Eu2Si4O11 (C2/c), (001) surface
functional: ML-r2SCAN
VBM depth below vacuum: 7.00 eV

Pnma MoO3(100) on I41/amd ZrSiO4(100)
functional: ML-r2SCAN+rVV10 with HSE06 band edges
valence-band edge of MoO3 above that of ZrSiO4: -1.23 eV